We used a machine-learned model to estimate what the named method would give for every value below; these are not calculations or measurements. Some random noise has been added.

With the ML-predicted HSE06 functional, the incremental interstitial binding energy for one H atom in an interstitial position added to the Si4V complex in diamond-cubic Ge (Fd$\bar{3}$m) (remark: all defects neutral) works out to 1.7 eV.
ML-predicted HSE06 | Au on Ge's site next to Bi on Ge's site in diamond-cubic Ge (Fd-3m) | binding energy (positive if they attract) (between neutral defects) | about 1.3 eV
Here the incremental interstitial binding energy for a single F interstitial added to a dopant-vacancy complex of composition Bi4V in diamond-cubic Ge (Fd-3m) (remark: all defects neutral) is given by ML-predicted HSE06 as 1.0 eV.
With ML-predicted HSE06, the association energy for neutral defects (energy cost of separating the pair) for the Re–H complex (Re_Ge–H_i) in Ge (germanium) is about 2.1 eV.
Within ML-predicted HSE06, the binding energy of the complex for neutral pair from neutral constituents (positive if bound) for the gold-barium pair (Au_Ge–Ba_Ge) in germanium (Ge) comes to 1.5 eV.
In this work, the interstitial detachment energy (cost of moving the added interstitial far from the cluster, all species neutral) for silicon containing the Zr_i defect attached to the Ga3V cluster at the ML-predicted HSE06 level is 1.99 eV.
In this work, the total binding energy (fully separated minus clustered, neutral charge states throughout) for the Al2GaV cluster in Si-I at the ML-predicted HSE06 level is 3.7 eV.
If ML-predicted HSE06 is used for gold in an interstitial position next to hydrogen in an interstitial position in Ge, the resulting Eb (neutral defects, energy released on pairing) is 1.5 eV.
Turning to a complex of the Fe interstitial and the B interstitial (Fe<sub>i</sub>–B<sub>i</sub>) in zinc-blende SiGe (an ordered alloy), the ML-predicted HSE06 binding energy (positive if they attract) (between neutral defects) amounts to 2.19 eV.
In the ML-predicted HSE06 description of the manganese-antimony pair (Mn_i–Sb_Ge) in zinc-blende SiGe (compositionally ordered alloy), the binding energy (positive if they attract) (between neutral defects) is 0.53 eV.
